Estimates, from a fitted model

For each compound: ML-estimated band-gap energy [electron-volts]; ML-estimated bulk modulus [GPa]; ML-estimated total thermal conductivity [W/(m K)]
Tl3Sc0.01Sb0.99S3 1.79 20.3 0.408
K6Al2Ga6I3N17 3.34 67 3.25
K2AgN 1.32 26.5 1.84
KLuSe2 3.28 42.0 2.95
K2Ga3AgSe6 1.94 27.7 0.71
B0.46Ga0.54N 4.64 240 25.2
SmIO 4.35 38.2 2.85
La2Te4SMo (Amm2) 0.34 55 1.04